# Learned estimates of DFT results for materials that may not exist

Calculations on crystalline Tc on amorphous ZrO2 with ML-r2SCAN meta-GGA (remark: a learned potential made the glass) yield a work per unit area to separate the interface without relaxation of 2.41 J m-2.
With ML-r2SCAN meta-GGA, we obtain for AuHf on amorphous SiO2 (remark: a learned potential made the glass) a work per unit area to separate the interface without relaxation of 1.50 J m-2.
Calculations on PtNb/amorphous ZrO₂ with ML-r2SCAN meta-GGA (remark: a learned potential made the glass) yield a work per unit area to separate the interface without relaxation of 3.13 J m-2.
Calculations on crystalline W₃Al/amorphous ZrO₂, with 4.5 interfacial O atoms per nm² with ML-r2SCAN meta-GGA (remark: a learned potential made the glass) yield a work per unit area to separate the interface without relaxation of 3.43 J m-2.
With ML-r2SCAN meta-GGA, we obtain for crystalline ZrN/amorphous ZrO₂ (remark: a learned potential made the glass) a work per unit area to separate the interface without relaxation of 2.61 J m-2.
Calculations on largely disordered AgRu/amorphous Al₂O₃ with ML-r2SCAN meta-GGA (remark: a learned potential made the glass) yield a work per unit area to separate the interface without relaxation of 0.90 J m-2.
Calculations on crystalline Ti₃Nb/amorphous ZrO₂, with 4.5 interfacial O atoms per nm² with ML-r2SCAN meta-GGA (remark: a learned potential made the glass) yield a work per unit area to separate the interface without relaxation of 4.14 J m-2.
With ML-r2SCAN meta-GGA, we obtain for Re₃Zr/amorphous Al₂O₃, with 2 interfacial O atoms per nm² (remark: a learned potential made the glass) a work per unit area to separate the interface without relaxation of 2.90 J m-2.
Calculations on Ca3Pt on amorphous ZrO2 with ML-r2SCAN meta-GGA (remark: a learned potential made the glass) yield a work per unit area to separate the interface without relaxation of 2.91 J m-2.
With ML-r2SCAN meta-GGA, we obtain for largely disordered BaTi/amorphous ZrO₂ (remark: a learned potential made the glass) a work per unit area to separate the interface without relaxation of 3.59 J m-2.
With ML-r2SCAN meta-GGA, we obtain for Pd₃Pt/amorphous Al₂O₃ (remark: a learned potential made the glass) a work per unit area to separate the interface without relaxation of 1.10 J m-2.
Calculations on RuHf/amorphous Al₂O₃ with ML-r2SCAN meta-GGA (remark: a learned potential made the glass) yield a work per unit area to separate the interface without relaxation of 3.01 J m-2.
Calculations on Zn3Mo on amorphous Al2O3 with ML-r2SCAN meta-GGA (remark: a learned potential made the glass) yield a work per unit area to separate the interface without relaxation of 0.86 J m-2.
With ML-r2SCAN meta-GGA, we obtain for BiRe/amorphous HfO₂ (remark: a learned potential made the glass) a work per unit area to separate the interface without relaxation of 0.14 J m-2.
With ML-r2SCAN meta-GGA, we obtain for YOs/amorphous Al₂O₃, with 2 interfacial O atoms per nm² (remark: a learned potential made the glass) a work per unit area to separate the interface without relaxation of 3.05 J m-2.
Calculations on Ba3Ta on amorphous ZrO2 with 4.5 O/nm² between them with ML-r2SCAN meta-GGA (remark: a learned potential made the glass) yield a work per unit area to separate the interface without relaxation of 3.11 J m-2.